Surrogate-model predictions

ML-predicted HSE06 predicts that a vacancy of O next to a vacancy of Zr in monoclinic ZrO2 (P21/c) (remark: shallow levels aren't counted) has a +2/+1 thermodynamic level below the CBM of 4.04 eV.